## In0.1875Al0.8125As0.6875Sb0.3125–In0.5Ga0.5As0.4375Sb0.5625 heterointerface grown on GaSb(001)
ML-HSE06 + SOC results
remark: this method failed a lab check
hole barrier from the first layer into the second: -0.37 eV

## Hg0.125Zn0.875S0.25Te0.75–GaSb heterointerface grown on InAs(001)
ML-HSE06 + SOC results
remark: this method failed a lab check
hole barrier from the first layer into the second: -0.73 eV

## InAs/In0.8125Al0.1875As on GaAs(001)
ML-HSE06 + SOC results
remark: this method failed a lab check
hole barrier from the first layer into the second: 0.16 eV

## Zn0.3125Cd0.6875Se–GaP heterointerface grown on GaSb(001)
ML-HSE06 + SOC results
remark: this method failed a lab check
hole barrier from the first layer into the second: -0.78 eV

## Zn0.875Mg0.125S0.6875Se0.25Te0.0625–InP heterointerface grown on InP(001)
ML-HSE06 + SOC results
remark: this method failed a lab check
hole barrier from the first layer into the second: -0.33 eV

## In0.8125Ga0.1875As0.375P0.625–Hg0.375Mg0.625Se heterointerface grown on In0.4375Ga0.5625P(001)
ML-HSE06 + SOC results
remark: this method failed a lab check
hole barrier from the first layer into the second: 0.69 eV

## Al0.25Ga0.75As–In0.0625Ga0.9375As0.875P0.125 heterointerface grown on InSb(001)
ML-HSE06 + SOC results
remark: this method failed a lab check
hole barrier from the first layer into the second: -0.09 eV

## Ge–Al0.8125Ga0.1875As heterointerface grown on GaP(001)
ML-HSE06 + SOC results
remark: this method failed a lab check
hole barrier from the first layer into the second: 1.17 eV

## Al0.4375Ga0.5625N–In0.3125Al0.6875N heterointerface grown on GaN(0001)
ML-HSE06 + SOC results
remark: this method failed a lab check
hole barrier from the first layer into the second: -0.28 eV

## Hg0.5625Cd0.0625Mg0.375Te–Hg0.625Mg0.375Te heterointerface grown on Hg0.4375Mg0.5625Te(110)
ML-HSE06 + SOC results
remark: this method failed a lab check
hole barrier from the first layer into the second: -0.04 eV

## ZnS0.6875Te0.3125–Si0.65625Ge0.34375 heterointerface grown on Si0.5Ge0.5(001)
ML-HSE06 + SOC results
remark: this method failed a lab check
hole barrier from the first layer into the second: -0.54 eV

## GaAs0.6875P0.3125–Zn0.6875Mg0.3125S0.125Se0.875 heterointerface grown on GaAs(001)
ML-HSE06 + SOC results
remark: this method failed a lab check
hole barrier from the first layer into the second: 1.13 eV

## ZnTe–MgSe heterointerface grown on InP(110)
ML-HSE06 + SOC results
remark: this method failed a lab check
hole barrier from the first layer into the second: 2.01 eV

## Zn0.3125Cd0.6875Se/In0.5Al0.5As on Zn0.375Cd0.625Se(001)
ML-HSE06 + SOC results
remark: this method failed a lab check
hole barrier from the first layer into the second: -0.59 eV

## In0.3125Al0.6875As0.6875P0.1875Sb0.125–In0.0625Al0.9375As heterointerface grown on InP(001)
ML-HSE06 + SOC results
remark: this method failed a lab check
hole barrier from the first layer into the second: 0.16 eV

## CdSe0.5Te0.5–In0.1875Al0.75Ga0.0625As0.5Sb0.5 heterointerface grown on GaSb(001)
ML-HSE06 + SOC results
remark: this method failed a lab check
hole barrier from the first layer into the second: -0.43 eV

## InP–GaAs0.375Sb0.625 heterointerface grown on InP(110)
ML-HSE06 + SOC results
remark: this method failed a lab check
hole barrier from the first layer into the second: -0.96 eV

## In0.1875Al0.5625Ga0.25Sb–In0.125Al0.875Sb heterointerface grown on InP(110)
ML-HSE06 + SOC results
remark: this method failed a lab check
hole barrier from the first layer into the second: 0.17 eV

## MgSe0.1875Te0.8125–Zn0.3125Mg0.6875Te heterointerface grown on MgSe0.1875Te0.8125(110)
ML-HSE06 + SOC results
remark: this method failed a lab check
hole barrier from the first layer into the second: -0.33 eV

## Al0.9375Ga0.0625Sb/In0.125Al0.5Ga0.375Sb on In0.1875Ga0.8125Sb(110)
ML-HSE06 + SOC results
remark: this method failed a lab check
hole barrier from the first layer into the second: -0.22 eV

## In0.375Al0.625As0.3125Sb0.6875–Al0.9375Ga0.0625Sb heterointerface grown on InAs0.8125Sb0.1875(001)
ML-HSE06 + SOC results
remark: this method failed a lab check
hole barrier from the first layer into the second: 0.02 eV

## InAs/GaAs0.6875P0.3125 on InAs(110)
ML-HSE06 + SOC results
remark: this method failed a lab check
hole barrier from the first layer into the second: -0.23 eV

## InAs0.375P0.625–Zn0.375Cd0.1875Mg0.4375Se heterointerface grown on InP(001)
ML-HSE06 + SOC results
remark: this method failed a lab check
hole barrier from the first layer into the second: 1.00 eV

## Al0.375Ga0.625Sb–In0.375Ga0.625As0.5625Sb0.4375 heterointerface grown on GaSb(001)
ML-HSE06 + SOC results
remark: this method failed a lab check
hole barrier from the first layer into the second: 0.05 eV

## GaAs0.9375P0.0625–AlSb heterointerface grown on In0.1875Al0.8125P(001)
ML-HSE06 + SOC results
remark: this method failed a lab check
hole barrier from the first layer into the second: -0.75 eV

## Ir0.875Sn0.125–Ge heterointerface grown on Si0.5625Ge0.4375(001)
ML-HSE06 + SOC results
remark: this method failed a lab check
hole barrier from the first layer into the second: -0.45 eV

## In0.125Ga0.875As–In0.125Al0.75Ga0.125As0.625Sb0.375 heterointerface grown on Si0.5Ge0.5(001)
ML-HSE06 + SOC results
remark: this method failed a lab check
hole barrier from the first layer into the second: -0.22 eV

## Hg0.375Zn0.625S–ZnSe heterointerface grown on GaAs(001)
ML-HSE06 + SOC results
remark: this method failed a lab check
hole barrier from the first layer into the second: -0.30 eV

## ZnS0.875Te0.125/In0.5Al0.5P on GaAs(001)
ML-HSE06 + SOC results
remark: this method failed a lab check
hole barrier from the first layer into the second: -0.15 eV

## Hg0.4375Cd0.5625Se0.8125Te0.1875–In0.25Al0.75Sb heterointerface grown on GaSb(001)
ML-HSE06 + SOC results
remark: this method failed a lab check
hole barrier from the first layer into the second: -0.69 eV

## CdS0.75Te0.25–Hg0.1875Zn0.5Cd0.3125Se heterointerface grown on GaSb(001)
ML-HSE06 + SOC results
remark: this method failed a lab check
hole barrier from the first layer into the second: -0.11 eV

## Si0.5625Ge0.4375–Al0.9375Ga0.0625As heterointerface grown on GaAs(110)
ML-HSE06 + SOC results
remark: this method failed a lab check
hole barrier from the first layer into the second: 0.77 eV